Estimated by a model fitted to DFT

Calculations on palladium(111) grown on SrPd5(0001) with estimated r2SCAN+rVV10 yield a work of separation of 3.38 J/m^2.
Calculations on lutetium(10-10) grown on titanium disilicide (010) [Cmcm] with estimated r2SCAN+rVV10 yield a work of separation of 3.61 J/m^2.
Calculations on CuMnAs(001) grown on BaMoO3(100) with estimated r2SCAN+rVV10 yield a work of separation of 1.9 J/m^2.
With estimated r2SCAN+rVV10, we obtain for yttrium phosphate (100) grown on strontium yttrium oxide (100) a work of separation of 1.02 J/m^2.